Estimated by a model fitted to DFT

formula	functional	remark	interfacial work of separation [J m⁻²]
I4/mcm Mo5Ge3(100) on Pm-3m Sc3InN(100)	estimated r2SCAN+rVV10	-	2.4
Fm-3m Cu(100) on R-3m RbHoS2(0001)	estimated r2SCAN+rVV10	this method failed a lab check: work of separation	0.3
Pm-3m Ni3Si(111) on P63mc BeO(11-20)	estimated r2SCAN+rVV10	this method failed a lab check: work of separation	1
PdGa(111) deposited on FeAs₂(001)	estimated r2SCAN+rVV10	this method failed a lab check: work of separation	2.5
YbHg(100) deposited on Ta₂N(11-2-1)	estimated r2SCAN+rVV10	-	2.3
P63/mmc NiAs(10-10) on Fddd InOF(101)	estimated r2SCAN+rVV10	this method failed a lab check: work of separation	0.8
Y₃Ge₅(010) deposited on triclinic HfZrO₄(001) [baddeleyite (001)]	estimated r2SCAN+rVV10	this method failed a lab check: work of separation	1.3
MnAl(001) deposited on Sc₂C(0001)	estimated r2SCAN+rVV10	-	2.8
BaS₃(001) deposited on TiS₃(001)	estimated r2SCAN+rVV10	-	0.2
KNO₃(11-20) deposited on ZnCN₂(110)	estimated r2SCAN+rVV10	-	0.4
PdTe(10-10) deposited on V₂GaC(10-10)	estimated r2SCAN+rVV10	-	1.3
MoSi₂(101) deposited on RbCl(100)	estimated r2SCAN+rVV10	this method failed a lab check: work of separation	0.4
P213 ZrOS(110) on Cmc21 Sr2Nb2O7(010)	estimated r2SCAN+rVV10	-	1.3
Cu(100) deposited on YAg(110)	estimated r2SCAN+rVV10	-	2.8
V₃B₄(001) deposited on MgF₂(100)	estimated r2SCAN+rVV10	this method failed a lab check: work of separation	1.1
Pm-3m CuAu3(100) on P42/nmc HfO2(001)	estimated r2SCAN+rVV10	this method failed a lab check: work of separation	0.9
Os(0001) deposited on ScAlO₃(100)	estimated r2SCAN+rVV10	this method failed a lab check: work of separation	1.7
BaAg₂(011) deposited on Rh₂P(110)	estimated r2SCAN+rVV10	-	1.8
P-3m1 La2O3(0001) on F-43m BAs(110)	estimated r2SCAN+rVV10	-	1.3
IrO₂(100) deposited on PtSe₂(0001)	estimated r2SCAN+rVV10	-	0.7
Cu(111) deposited on Nb₃Ge(100)	estimated r2SCAN+rVV10	-	3.3
NbAs(101) deposited on MgO₂H₂(0001)	estimated r2SCAN+rVV10	this method failed a lab check: work of separation	0.4
Ta₆S(100) deposited on CsAu(110)	estimated r2SCAN+rVV10	this method failed a lab check: work of separation	1.3
CoAl(100) deposited on c-BN(100)	estimated r2SCAN+rVV10	this method failed a lab check: work of separation	4.2
Zr₅Al₃C(10-11) deposited on V₂GaC(0001)	estimated r2SCAN+rVV10	-	3.9
Pm-3m Na3OCl(110) on P-62m NaO(10-10)	estimated r2SCAN+rVV10	-	1.2
NbC(100) deposited on ZnSb₂O₆(100)	estimated r2SCAN+rVV10	this method failed a lab check: work of separation	2
I41/amd YSi2(103) on Pmn21 Cu3AsS4(110)	estimated r2SCAN+rVV10	this method failed a lab check: work of separation	1.3
Pm-3m BaZrO3(100) on Pm-3m SrTiO3(100)	estimated r2SCAN+rVV10	-	1.7
Rh₂P(110) deposited on AuSn(0001)	estimated r2SCAN+rVV10	-	2.4
ScPd₃(100) deposited on Fe(110)	estimated r2SCAN+rVV10	-	3.8
ScAl₃(110) deposited on Fe₃Al(110)	estimated r2SCAN+rVV10	-	3.4